Surrogate-model predictions

ML-r2SCAN+rVV10 gives Sr(111) on Zr-ended Zr2SnC(0001) (211 MAX structure) (remark: this method has passed no lab check, and failed one on pairs that react) a work of separation of 1.64 J/m².
ML-r2SCAN+rVV10 predicts that a TiAl (110)/DyCl<sub>3</sub> (021) stack (remark: this method failed a lab check: work of separation) has a work of separation of 0.54 J/m².
ML-r2SCAN+rVV10 predicts that Fm-3m CoSi2(110) on Fm-3m RbBr(100) (remark: this method failed a lab check: work of separation) has a work of separation of 0.37 J/m².
ML-r2SCAN+rVV10 gives a HfMo<sub>2</sub> (100)/Ti<sub>2</sub>AlC (0001) stack a work of separation of 4.26 J/m².
ML-r2SCAN+rVV10 gives Fm-3m Cu(110) on Pbam Y4C5(010) a work of separation of 3.04 J/m².
ML-r2SCAN+rVV10 gives a Li (111)/Ti<sub>3</sub>InN (111) stack a work of separation of 1.97 J/m².
ML-r2SCAN+rVV10 gives Sr (001) on B-terminated ZrB<sub>2</sub> (0001) (remark: this method has passed no lab check, and failed one on pairs that react) a work of separation of 3.03 J/m².
ML-r2SCAN+rVV10 gives a RuAl (100)/Mo<sub>3</sub>B<sub>2</sub> (100) stack a work of separation of 5.72 J/m².
ML-r2SCAN+rVV10 predicts that P63/mmc V2AlC(0001) on R-3m LiPb(10-11) has a work of separation of 2.76 J/m².
ML-r2SCAN+rVV10 predicts that Fm-3m Pt(110) on Cmcm InI(001) (remark: this method failed a lab check: work of separation) has a work of separation of 1.79 J/m².
ML-r2SCAN+rVV10 gives Pm-3m Ti3AlN(111) on P6222 NbGe2(0001) a work of separation of 4.33 J/m².
ML-r2SCAN+rVV10 gives Pm-3m MgPd(100) on Pm-3m LuPd(110) a work of separation of 3.21 J/m².
ML-r2SCAN+rVV10 gives a NbSb<sub>2</sub> (20-1)/Yb (100) stack a work of separation of 2.23 J/m².
ML-r2SCAN+rVV10 predicts that P63/mmc Ta4AlC3(0001) on Fd-3m LaRu2(100) has a work of separation of 4.14 J/m².
ML-r2SCAN+rVV10 gives Fm-3m RbBr(100) on Pna21 MgGeN2(010) a work of separation of 0.35 J/m².
ML-r2SCAN+rVV10 gives a MoC (10-10)/SiS<sub>2</sub> (010) stack (remark: this method failed a lab check: work of separation) a work of separation of 0.38 J/m².
ML-r2SCAN+rVV10 predicts that a BaAgP (0001)/InSb (111)A stack has a work of separation of 0.91 J/m².
ML-r2SCAN+rVV10 predicts that an Al (111)/TaO<sub>2</sub> (110) stack has a work of separation of 1.55 J/m².
ML-r2SCAN+rVV10 gives a Sc<sub>2</sub>Te<sub>3</sub> (001)/Ge (110) stack a work of separation of 1.19 J/m².
ML-r2SCAN+rVV10 gives a HoRh (111)/WS<sub>2</sub> (0001) stack (remark: this method failed a lab check: work of separation) a work of separation of 1.3 J/m².
ML-r2SCAN+rVV10 gives a Nb<sub>3</sub>Ge (110)/LaZn (110) stack a work of separation of 3 J/m².
ML-r2SCAN+rVV10 gives Cmcm Sr2Ta2O7(010) on F-43m AlP(100) a work of separation of 1.1 J/m².
ML-r2SCAN+rVV10 gives a CaMg<sub>2</sub>N<sub>2</sub> (10-11)/HgCdO<sub>2</sub> (11-1) stack a work of separation of 1.64 J/m².
ML-r2SCAN+rVV10 predicts that a SrSi<sub>6</sub>N<sub>8</sub> (110)/ScAlN<sub>2</sub> (100) [wurtzite (11-20)] stack has a work of separation of 2.89 J/m².
ML-r2SCAN+rVV10 predicts that a NiSi<sub>2</sub> (111)/NbTe<sub>2</sub> (20-1) stack has a work of separation of 0.81 J/m².
ML-r2SCAN+rVV10 predicts that an Au (111)/HfSi<sub>2</sub> (021) stack has a work of separation of 2.37 J/m².
ML-r2SCAN+rVV10 predicts that a MnIr (112)/Ta<sub>2</sub>C (0001) stack has a work of separation of 4.91 J/m².
ML-r2SCAN+rVV10 gives Pna21 ZnSiN2(100) on P-3m1 SnS2(0001) a work of separation of 0.52 J/m².
ML-r2SCAN+rVV10 predicts that a Nb<sub>5</sub>N<sub>6</sub> (0001)/SnS (100) stack (remark: this method failed a lab check: work of separation) has a work of separation of 1.75 J/m².
ML-r2SCAN+rVV10 predicts that Cmcm YGe(010) on Pm-3m ScPd3(110) has a work of separation of 3.46 J/m².
ML-r2SCAN+rVV10 predicts that F-43m TiPtSn(110) on Fdd2 Au2O3(010) has a work of separation of 4.16 J/m².
ML-r2SCAN+rVV10 predicts that a BaZrO<sub>3</sub> (110)/LaOCl (001) stack has a work of separation of 0.56 J/m².